Machine-learning estimates, not calculations

bixbyite Sc2O3, complex of substitutional Br on the O site and one H atom in an interstitial position at nearest-neighbour separation; surrogate HSE06; binding energy (positive if they attract) (Br_O(-1) + H_i(-1) → Br_O–H_i(-2)): 0.08 eV
ZrO2 [P42/nmc], Fe hopping via vacancies, tetragonal, on Zr's site, paired with a vacancy of Zr, charge 0; ML-predicted HSE06; energy barrier for diffusion (excluding formation): 3.46 eV
4H-SiC, O on C's site next to interstitial Be; ML-estimated HSE06; equilibrium binding energy at the conduction band's bottom: 1.34 eV
Si3N4 [P63/m], Se(N) diffusing via V(N) in the 0 charge state, β-phase; ML-predicted HSE06; migration barrier: 5.33 eV
α-Al2O3, first-neighbour pair formed by the Co_i defect and a single Lu atom replacing Al; ML-estimated HSE06 (remark: shallow levels aren't counted); ε(0/-1) above the valence band maximum: 7.01 eV
rhombohedral LaAlO3 [R-3c], Sc at a site normally held by La and the S_O substitutional defect on neighbouring sites; ML-estimated HSE06 (remark: shallow levels aren't counted); transition level above valence band (+4/+2): 1.26 eV
crystalline InGaZnO4, with Ga and Zn ordered in rows, Sc on Ga's site next to Y on In's site; surrogate HSE06 (remark: shallow levels aren't counted); +1/0 level, VBM-referenced: 0.04 eV
HfZrO4 [Pc], Fe substituting for Zr paired with a Ga_Zr substitution, an ordered alloy; estimated HSE06 (remark: shallow levels aren't counted); transition level above valence band (-3/-4): 5.35 eV
YF3, diffusing Pd interstitials with charge +2, orthorhombic; estimated r2SCAN; activation energy for migration: 1.91 eV
zinc-blende BAs, vacancy-assisted Mn on B sites (with V_B) in the -1 charge state; surrogate HSE06; migration barrier: 3.7 eV
α-GaN, first-neighbour pair formed by substitutional S on the N site and P on the Ga sublattice; ML-HSE06; binding energy of the pair in charge state +3: -1.3 eV
CaF2 [Fm-3m], N hopping via vacancies, fluorite-type, on F's site, paired with a vacancy of F, charge +1; ML-predicted r2SCAN; activation energy for migration: 1.22 eV
rutile SnO2, nearest-neighbour pair of Be at an interstitial site and Te on the O sublattice; surrogate HSE06 (remark: shallow levels aren't counted); ε(+8/+6) − E_V: 0.06 eV
C [Fd-3m], chlorine at a carbon site beside boron on the carbon site; surrogate HSE06 (remark: shallow levels aren't counted); transition level above valence band (+1/0): 3.35 eV
SiO2, +1 state of interstitial B, α-quartz; ML-predicted HSE06; migration energy: 1.56 eV
beta-Ga2O3 [C2/m], Mn on the Ga sublattice adjacent to Y at a site normally held by Ga; estimated HSE06 (remark: shallow levels aren't counted); thermodynamic 0/-1 level above the valence band: 2.84 eV
hafnon, HfSiO4, complex of boron replacing a silicon atom and molybdenum on the hafnium site; surrogate HSE06 (remark: shallow levels aren't counted); +1/0 level, VBM-referenced: 3.04 eV
hexagonal La2O3, Ga-on-O substitution with W on the La sublattice as its nearest neighbour; ML-predicted HSE06 (remark: shallow levels aren't counted); transition level above valence band (+6/+4): 2.17 eV
zincite (ZnO), extra Fe atom between lattice sites and the Sb-on-Zn substitution side by side; ML-estimated HSE06; neutral complex dissociation energy: 0.37 eV
AlAs, Nb_i carrying total charge 0, zinc-blende; estimated r2SCAN; energy barrier for diffusion (excluding formation): 1.87 eV
silicon, first-neighbour pair formed by Zn on the Si sublattice and Co substituting for Si; ML-predicted HSE06 (remark: shallow levels aren't counted); transition level above valence band (+1/0): 0.02 eV
zinc-blende GaAs [F-43m], Nb on Ga's site next to O on As's site; ML-HSE06; binding energy at E_F = mid-gap: 0.84 eV
zircon, ZrSiO4, Mo_Si substitution next to substitutional tungsten on the silicon sublattice; ML-HSE06 (remark: shallow levels aren't counted); transition level below conduction band (-1/-2): 0.63 eV
anatase TiO2, complex of C substituting for O and Mg at a Ti site; surrogate HSE06; binding energy (positive if they attract) (between neutral defects): 4.9 eV